Compound; Method; Remark; E_form [eV/atom]
melt-quenched amorphous Ge–Ta–O–N (21.1 at.% Ge, 11.4 at.% Ta, 61.5 at.% O and 6.1 at.% N); ML-r²SCAN; a learned potential made the glass; -2.26
amorphous Ge15Sc9Sb5S61Se10; ML-r²SCAN+D3; a learned potential made the glass; -0.36
amorphous Si54Al46 oxynitride with 24% N; ML-r²SCAN; a learned potential made the glass; -2.48
melt-quenched amorphous Al17.5La13.7Si3.8Ta3O62; ML-r²SCAN; a learned potential made the glass; -3.36
melt-quenched amorphous AsSbTe (atomic ratio As:Sb:Te = 38:17:45); ML-r²SCAN+D3; a learned potential made the glass; 0.08
amorphous Ge41Ga17Sb5S37; ML-r²SCAN+D3; a learned potential made the glass; -0.23
amorphous Si83Al14Ta3 oxide; ML-r²SCAN; a learned potential made the glass; -2.93
amorphous Al98Ta2 oxynitride with 33% N; ML-r²SCAN; a learned potential made the glass; -2.41
melt-quenched amorphous Si23.1Mg11.5Sr3.8O61.5; ML-r²SCAN; a learned potential made the glass; -2.98
melt-quenched amorphous SiSe (atomic ratio Si:Se = 26:74); ML-r²SCAN+D3; a learned potential made the glass; -0.30
amorphous As56Ti44 oxide; ML-r²SCAN; a learned potential made the glass; -2.32
melt-quenched amorphous Mg25.4Y11.8Si6.6O56.2; ML-r²SCAN; a learned potential made the glass; -3.13
melt-quenched amorphous GeSbTeS (atomic ratio Ge:Sb:Te:S = 24:6:16:54); ML-r²SCAN+D3; a learned potential made the glass; -0.19
melt-quenched amorphous GeSiSbTe (atomic ratio Ge:Si:Sb:Te = 12:15:18:55); ML-r²SCAN+D3; a learned potential made the glass; 0.04
amorphous La41As34Sr25 oxynitride with 31% N; ML-r²SCAN; a learned potential made the glass; -2.39
melt-quenched amorphous GeAsTeSe (atomic ratio Ge:As:Te:Se = 10:6:5:79); ML-r²SCAN+D3; a learned potential made the glass; -0.02
amorphous Si50Ga50 oxynitride with 8% N; ML-r²SCAN; a learned potential made the glass; -2.47
amorphous Si61Ta36Ti3 oxide; ML-r²SCAN; a learned potential made the glass; -2.93
melt-quenched amorphous La10.8Sc10.1Si9.7Ta5.4O64.1; ML-r²SCAN; a learned potential made the glass; -3.40
melt-quenched amorphous Si–Y–Ti–O–N (18.6 at.% Si, 15 at.% Y, 5.9 at.% Ti, 38.1 at.% O and 22.4 at.% N); ML-r²SCAN; a learned potential made the glass; -2.56
amorphous Si82Ti13La5 oxynitride with 16% N; ML-r²SCAN; a learned potential made the glass; -2.63
melt-quenched amorphous La19.6Si8.7Ta4.7Al3.3O63.6; ML-r²SCAN; a learned potential made the glass; -3.43
melt-quenched amorphous SiAsSe (atomic ratio Si:As:Se = 12:37:51); ML-r²SCAN+D3; a learned potential made the glass; -0.13
melt-quenched amorphous Mg22.4Si18.4O59.2; ML-r²SCAN; a learned potential made the glass; -2.93